Calculated results with some random noise added

- polar orthorhombic HfO2, Sc on Hf's site next to Ti on Hf's site: approximate HSE06 (remark: some electrons of Sc_Hf–Ti_Hf(-6) may be the host's own; Sc_Hf–Ti_Hf(-6) may not be converged) binding energy (positive if they attract) (Sc_Hf(-1) + Ti_Hf(-2) + 3 e⁻ → Sc_Hf–Ti_Hf(-6)) -0.27 eV